A fitted model's guesses (not calculations):

- Ag2KSe2 in I4/mmm, (001) face: ML-r2SCAN meta-GGA WF 2.71 eV
- Rh3HfB in Pm-3m: ML-r²SCAN+rVV10 K_0 247 GPa
- RhPd2Se2 in Ibam: ML-HSE06 hybrid DFT estimated bandgap energy 0.00 eV
- crystalline TcReC2/a-ZrO2, with 2 interfacial O atoms per nm²: ML-r2SCAN meta-GGA (remark: a learned potential made the glass; this method failed a lab check) eWF 4.65 eV
- AlPd2Zr2Sb in I-42d: ML-r2SCAN meta-GGA (remark: without LO-TO splitting) highest phonon wavenumber at q = 0 (without LO–TO splitting) 294 1/cm
- amorphous Mg42Ta29Sb15Ti14 oxide: ML-r2SCAN meta-GGA (remark: a learned potential made the glass) form. energy -2.80 eV per atom
- Y5As2O10Cl in C2/m, (40-1) face: ML-r2SCAN meta-GGA r2SCAN-calculated hydrogen adsorption energy ΔE_H 0.70 eV
- SrTiO3/SrZr0.25Ti0.75O3, pseudomorphic on KTa0.5Nb0.5O3(001): an ML model of a dielectric-dependent hybrid + SOC (remark: this method failed a lab check) conduction band offset E_c(second layer) − E_c(first layer) 0.03 eV
- bilayer NbPdSe5: ML-r²SCAN+rVV10 (remark: this method failed a lab check) work of separation 0.370 J/m²
- V2LaCsO7 in P63/mmc, (11-24) face: ML-r2SCAN meta-GGA ionisation energy 6.58 eV
- CsYTe2 in R-3m, (20-25) surface: ML-r²SCAN+rVV10 ionisation energy 4.19 eV
- a-Ge–Sb–Se (15 at.% Ge, 16 at.% Sb and 69 at.% Se): ML-r²SCAN+rVV10 (remark: a learned potential made the glass) gravimetric density 4.59 g/cc